Estimates from a network trained on simulations for known or invented materials (not calculations).

compound	method	remark	density [g/cm³]
gallium-antimony-selenium glass (2 at.% Ga, 79 at.% Sb and 19 at.% Se)	ML-r²SCAN+rVV10	a learned potential made the glass	5.9